Surrogate-model predictions

Formula	Method	Remark	Work of separation W_sep [J/m²]
MoB₂(101̄4) (R3̄m) on top of ZrTe(101̄0) (P6̄m2)	estimated r²SCAN+rVV10	-	1.04
Ti₂AlC(0001) (P6₃/mmc) on top of Hf(0001) (P6₃/mmc)	estimated r²SCAN+rVV10	-	4.36
Pd₃Sn(111) (Pm3̄m) on top of Rh₂P(110) (Fm3̄m)	estimated r²SCAN+rVV10	-	2.71
Zn(0001) coating on Y-terminated YB₂(112̄1)	estimated r²SCAN+rVV10	this method has passed no lab check, and failed one on pairs that react	1.78
TlBiS₂(011̄2) (R3̄m) on top of FeP₂(101) (Pnnm)	estimated r²SCAN+rVV10	-	1.18
CoSn₂(101) (I4/mcm) on top of LaOCl(001) (P4/nmm)	estimated r²SCAN+rVV10	this method failed a lab check: work of separation	0.24
V(100) (Im3̄m) on top of InGaSb₂(100) (P4̄m2) [zincblende (110)]	estimated r²SCAN+rVV10	this method failed a lab check: work of separation	2.44
Co₂MnSi(110) (Fm3̄m) on top of Nb₄O₅(100) (P4₂/nmc)	estimated r²SCAN+rVV10	-	3.12